# Approximate values from a learned model for real and hypothetical materials

Compound; Symmetry; Functional; Conduction-band density-of-states effective mass [m_0]
NiPtO3; I4/mcm; ML-DFT (r2SCAN); 3.3
Na2SF4; R-3m; ML-r²SCAN+U; 2.39
FeMo₂O₅; Pbcn, no. 60; ML-r²SCAN+U; 6.0
K₂NbF₆; P3̄m1, no. 164; ML-DFT (r2SCAN); 16.6
Li4RuIrO6; C2; ML-DFT (r2SCAN); 8.9
Bi₂CoSnO₆; Pmn2₁, no. 31; ML-r²SCAN+U; 1.16
Rb₂ZrOS₂; C2/m, no. 12; ML-r²SCAN+rVV10; 2.61
Rb2La2US6; C2/m; ML-r²SCAN+rVV10; 9.1